Estimates, from a fitted model

So the ML-estimated fundamental gap of Cr4Ga2N5 is 0.75 eV.

So the ML-estimated Knoop hardness of Ge0.9866Si0.01S is 1.4 GPa.

So the ML-estimated total thermal conductivity of monoclinic KGdSiS4 [P21, No. 4] is 0.0121 W/(cm K).

So the ML-estimated formation enthalpy of MnZn2Sn is 0.02 eV atom⁻¹.

So the ML-estimated Debye θ of Ba2CuTe0.6W0.4O6 is 328 K.

So the ML-estimated C12 of LiMgCo is 49 GPa.

So the ML-estimated volume per atom of Cs3W4S12 is 25.2 Å^3.

So the ML-estimated fundamental gap of CsKCl2 is 8.08 eV.